{"formula": "SrTi4O8", "sg": "P-1", "xc": "ML-r²SCAN+U", "average volume per atom [Å^3/atom]": 13.9}